# ML estimates for possibly hypothetical materials

## SrMnCoP2 (I-4m2)
ML-r2SCAN results
modulus of elasticity in tension: 105 GPa

## ZnSrO$_2$ (Pnma)
ML-r2SCAN results
stiffness matrix element C$_{12}$: 69 GPa

## Al$_3$O$_5$H (C2/c)
ML-HSE06 results
predicted minimum direct band gap with spin-orbit coupling: 7.5 eV

## Sc4PTe2S (P-6)
ML-r2SCAN results
longitudinal elastic wave velocity (v$_l$): 5.7 km s⁻¹

## TiLi$_2$Cs$_4$Ge$_4$O$_{13}$ (P4nc)
ML-r2SCAN results
universal anisotropy factor A$_U$: 0.6

## Bi$_3$Ti$_4$ (I$\bar{4}$3d)
ML-r2SCAN results
Im ε$_{inter}$ at ħω = 1.5 eV: 22

## Fr2Pd3Se4 (Fmmm)
ML-r2SCAN+rVV10 shifted to the HSE06 gap results
long-wavelength refractive-index anisotropy: 0.12

## CaLu4O7 (C2/c), at 300 K
ML-r2SCAN results
κ$_L$,c: 5 W/mK